FeCoRuGa [F-43m, no. 216], (110)-oriented surface | ML-RPBE | DFT-RPBE adsorption energy E_ads of H -0.60 eV
FeAl(AsO4)2 [C2/m, no. 12] | ML-r2SCAN+U | hole effective mass 2.71 m0
Hf2ZrO6 [P42/mnm, no. 136] | ML-DFT-HSE06 | electronic contribution to the dielectric constant 4.14
AlGaAs (12.5% Al)/HgMgS (18.75% Hg) heterojunction, coherently strained to (001)-oriented ZnSe | ML-HSE06+SOC (remark: this method failed a lab check) | hole barrier from the first layer into the second layer 1.88 eV
SrAu2O4 [I41/a, no. 88], N at the O position | ML-r2SCAN with HSE06 band edges (remark: further charges may be stable) | acceptor level (1-/0) above Ev 2.60 eV
TaSi2 (0001) with a Co (0001) overlayer | ML-r2SCAN+rVV10 (remark: this method failed a lab check) | work of interfacial separation per unit area 4.69 J/m^2
AgMg2AlS4 [I-42m, no. 121], S vacancy, optimal growth conditions for forming the defect | ML-r2SCAN with HSE06 band edges (remark: further charges may be stable) | formation energy (EF = Eg/2) 2.95 eV
ZrO(ReO3) [P212121] | ML-DFT-HSE06 | estimated band gap Eg 1.94 eV
monolayer BiOCl contacted by Sc (0001) | ML-r2SCAN+rVV10 with HSE06 band edges (remark: this method failed a lab check) | n-type Schottky barrier height 0.40 eV
a-La0.51Si0.49OxNy (N/(N+O) = 0.21) | an ML model of a learned potential | mass density 4.83 g/cm^3
La3Ce4MoBr4N8 [P21, no. 4] | ML-r2SCAN+rVV10 | hole effective mass 10.4 m0
RbNaAgP [Cc, no. 9] | ML-r2SCAN+rVV10 | conduction-band effective mass 0.31 m0
Y3Pt2Au4 [Amm2, no. 38] | ML-DFT-r2SCAN | ħω_p 4.05 eV
a-Y0.47Si0.43Mg0.1OxNy (N/(N+O) = 0.23) | ML-DFT-r2SCAN (remark: a learned potential made the glass) | estimated Eg (with band tails) 3.55 eV
a-Si0.47Ti0.4Y0.13OxNy (N/(N+O) = 0.3) | ML-DFT-r2SCAN (remark: a learned potential made the glass) | ΔE_form -2.46 eV atom⁻¹
MgTi2TaN4 [P4/mmm] | ML-DFT-r2SCAN | estimated band gap Eg 0.00 eV